Approximate values from a learned model:

[ML-HSE06] B₁₀H₁₄NiO₉ (space group P1̄): predicted band gap = 4.69 eV
[ML-DD-r2SCANH with spin-orbit coupling] SiN2 (space group Pa-3): predicted band gap = 7.39 eV
[ML-HSE06] Cu₂MnO₆Te (space group R3): predicted band gap = 1.06 eV
[ML-HSE06] Al(BrH)₂Cl·2H₂O (space group C2/c): predicted band gap = 5.97 eV
[ML-G0W0 with spin-orbit coupling] In₃Na₃P₄Sr₂ (space group C2/c): predicted band gap = 1.29 eV
[ML-HSE06] LaMgRbS₃ (space group Cmcm): predicted band gap = 3.83 eV
[ML-GW (G0W0 from HSE06)] As₃S₆Sc (space group P6₃): predicted band gap = 2.53 eV
[ML-GW (G0W0 from r2SCAN)] PtS₄Sc₂ (space group P1̄): predicted band gap = 1.58 eV
[ML-HSE06] Ra₂Se₃Sn (space group P3̄m1): predicted band gap = 2.04 eV
[ML-HSE06] O₂₂P₆PdSb₂ (space group R3̄): predicted band gap = 3.16 eV
[ML-HSE06] Cu₃K₃P₃Rb₃Sb₂Si (space group P2₁): predicted band gap = 1.64 eV
[ML-HSE06] Ba₄F₁₆Pd₃Rh (space group P1̄): predicted band gap = 2.19 eV
[ML-HSE06] Na₂O₃Pd (space group C2/m): predicted band gap = 2.83 eV
[ML-HSE06] MgN₂Sn (space group P3m1): predicted band gap = 2.51 eV
[ML-HSE06] CoGeLiZr (space group F4̄3m): predicted band gap = 1.94 eV
[ML-HSE06] Cu₂FO₂Rh (space group P6₃/mmc): predicted band gap = 1.87 eV
[ML-HSE06] Bi3BH4NF13 (space group P-1): predicted band gap = 6.26 eV
[ML-HSE06] Hg₄NdS₁₁Sb₃Zn (space group P2₁/m) (remark: 4f levels left out): predicted band gap = 2.28 eV
[ML-HSE06] BeF₅K₂ (space group P4/mmm): predicted band gap = 3.28 eV
[ML-G0W0 with spin-orbit coupling] Br₁₄HfMg₂Sn₃ (space group P1): predicted band gap = 4.27 eV
[ML-HSE06] Sr2GaMnO6 (space group P-4m2): predicted band gap = 0.00 eV
[an ML model of an optimally tuned hybrid with spin-orbit coupling] Bi3Se2ClO2 (space group P31): predicted band gap = 1.46 eV
[ML-HSE06] BaGe₂MgO₈Sr₂ (space group P4̄3m): predicted band gap = 5.32 eV
[ML-HSE06] BaCa(CO3)2 (space group P321): predicted band gap = 6.17 eV
[ML-GW (G0W0 from r2SCAN)] F₁₈Li₅Pt₂Ta (space group R3): predicted band gap = 6.87 eV
[ML-HSE06] B₂Ga₄MgO₁₀ (space group P2₁/c): predicted band gap = 5.28 eV
[ML-HSE06] B₈EuF₃₂Mg₃ (space group C2/m): predicted band gap = 4.38 eV
[ML-HSE06 with spin-orbit coupling] Ca₂HgSSe₅ (space group Cm): predicted band gap = 1.24 eV
[ML-HSE06] BaSnCl4 (space group P-43n): predicted band gap = 4.30 eV
[ML-HSE06] HfS₃Sr (space group I4̄3m): predicted band gap = 1.88 eV
[ML-HSE06] FrTiTe2 (space group C2/c): predicted band gap = 1.87 eV
[ML-DD-r2SCANH with spin-orbit coupling] Hf₇O₁₆Ra₂ (space group R3̄): predicted band gap = 6.66 eV